Q: What does ML-r²SCAN with HSE06 band edges give for Mg substituting for Cu in AlScCu2O4 (C2/m, no. 12) (in the growth that favours it most) (remark: further charges may be stable)?
A: The defect formation energy E^f for a mid-gap Fermi level is 2.75 eV.

Q: What does ML-r²SCAN with HSE06 band edges give for Cd substituting for In in ordered CuInSe1.5S0.5 (C2, no. 5) (in the growth that favours it most) (remark: further charges may be stable)?
A: The defect formation energy E^f for a mid-gap Fermi level is 0.38 eV.

Task: estimate the ML-r²SCAN with HSE06 band edges result for Li on Cd's site in CdSnF6 (R-3) (in the growth that favours it most) (remark: further charges may be stable).
Answer: defect formation energy E^f for a mid-gap Fermi level 0.47 eV

Q: What does ML-r²SCAN+rVV10 with HSE06 band edges give for Se vacancy in Si2SeS (Pmc21) (in the growth that favours it most) (remark: further charges may be stable)?
A: The defect formation energy E^f for a mid-gap Fermi level is 1.85 eV.

Task: estimate the ML-r²SCAN+rVV10 with HSE06 band edges result for Br substituting for Se in 2H epsilon-GaSe (in the growth that favours it most) (remark: further charges may be stable).
Answer: defect formation energy E^f for a mid-gap Fermi level 1.11 eV

Q: What does ML-r²SCAN with HSE06 band edges give for a missing La atom in ordered La2PdSe2.5S2.5 (Pca21, no. 29) (in the growth that favours it most) (remark: further charges may be stable)?
A: The defect formation energy E^f for a mid-gap Fermi level is 1.75 eV.

Task: estimate the ML-r²SCAN with HSE06 band edges result for H at an interstitial site in ordered ZnSe0.75S0.25 (P-43m, no. 215) (in the growth that favours it most) (remark: further charges may be stable).
Answer: defect formation energy E^f for a mid-gap Fermi level 1.90 eV

Q: What does ML-r²SCAN with HSE06 band edges give for H at an interstitial site in ordered Mg0.5Cd0.25Zn0.25S (I-42m, no. 121) (in the growth that favours it most) (remark: further charges may be stable)?
A: The defect formation energy E^f for a mid-gap Fermi level is 1.59 eV.

Q: What does ML-r²SCAN+rVV10 with HSE06 band edges give for S vacancy in SrPb4SeS4 (I4/m) (in the growth that favours it most) (remark: further charges may be stable)?
A: The defect formation energy E^f for a mid-gap Fermi level is 0.78 eV.

Q: What does ML-r²SCAN with HSE06 band edges give for N substituting for Ge in Ge7Si25 (P1, no. 1) (in the growth that favours it most) (remark: further charges may be stable)?
A: The defect formation energy E^f for a mid-gap Fermi level is 3.70 eV.

Q: What does ML-r²SCAN+rVV10 with HSE06 band edges give for Li substituting for Cd in ordered Mg0.5Cd0.5Te0.25Se0.75 (C2, no. 5) (in the growth that favours it most) (remark: further charges may be stable)?
A: The defect formation energy E^f for a mid-gap Fermi level is 0.48 eV.

Task: estimate the ML model of the study of a defect (r²SCAN+rVV10, against HSE06's band edges) result for interstitial C in Cd3Se2S (Cc) (remark: further charges may be stable).
Answer: formation energy of the defect with the Fermi level at mid-gap, under growth conditions that favour it 4.75 eV

Q: What does ML-r²SCAN with HSE06 band edges give for N substituting for O in stibiocolumbite (NbSbO4) (in the growth that favours it most) (remark: further charges may be stable)?
A: The defect formation energy E^f for a mid-gap Fermi level is 2.19 eV.

Task: estimate the ML-r²SCAN+rVV10 with HSE06 band edges result for F substituting for Te in ZnMg2Te3 (Cc, no. 9) (in the growth that favours it most) (remark: further charges may be stable).
Answer: defect formation energy E^f for a mid-gap Fermi level 1.85 eV

Task: estimate the ML-r²SCAN with HSE06 band edges result for Ga on Ge's site in Ag2BeGeSe4 (I-4) (in the growth that favours it most) (remark: further charges may be stable).
Answer: defect formation energy E^f for a mid-gap Fermi level 0.10 eV

Task: estimate the ML-r²SCAN with HSE06 band edges result for F on O's site in Ba2SrWO6 (R-3) (in the growth that favours it most) (remark: further charges may be stable).
Answer: defect formation energy E^f for a mid-gap Fermi level -0.78 eV

Task: estimate the ML-r²SCAN with HSE06 band edges result for a missing In atom in ordered In0.5Ga0.5S (P21/m, no. 11) (in the growth that favours it most) (remark: further charges may be stable).
Answer: defect formation energy E^f for a mid-gap Fermi level 1.23 eV

Task: estimate the ML model of the study of a defect (r²SCAN, against HSE06's band edges) result for Ni at an interstitial site in SnCdCu2Se3S (Cm, no. 8) (remark: further charges may be stable).
Answer: formation energy of the defect with the Fermi level at mid-gap, under growth conditions that favour it 1.52 eV

Task: estimate the ML-r²SCAN with HSE06 band edges result for Si substituting for As in RuVAs (F-43m, no. 216) (in the growth that favours it most) (remark: further charges may be stable).
Answer: defect formation energy E^f for a mid-gap Fermi level 0.81 eV

Q: What does ML-r²SCAN with HSE06 band edges give for a Si antisite on the N site in MgCa3Si28N40 (Pc, no. 7) (in the growth that favours it most) (remark: further charges may be stable)?
A: The defect formation energy E^f for a mid-gap Fermi level is 3.63 eV.

Task: estimate the ML-r²SCAN+rVV10 with HSE06 band edges result for P substituting for Te in CuYBaTe3 (Cmcm, no. 63) (in the growth that favours it most) (remark: further charges may be stable).
Answer: defect formation energy E^f for a mid-gap Fermi level 0.84 eV

Task: estimate the ML-r²SCAN with HSE06 band edges result for N substituting for O in AlGaO3 (Pna21, no. 33) (in the growth that favours it most) (remark: further charges may be stable).
Answer: defect formation energy E^f for a mid-gap Fermi level 2.41 eV

Task: estimate the ML-r²SCAN with HSE06 band edges result for interstitial O in CaGeO3 (Cmcm) (in the growth that favours it most) (remark: further charges may be stable).
Answer: defect formation energy E^f for a mid-gap Fermi level 3.16 eV

Task: estimate the ML-r²SCAN+rVV10 with HSE06 band edges result for H at an interstitial site in ordered Mg0.5Zn0.5Te (I-42d, no. 122) (in the growth that favours it most) (remark: further charges may be stable).
Answer: defect formation energy E^f for a mid-gap Fermi level 1.88 eV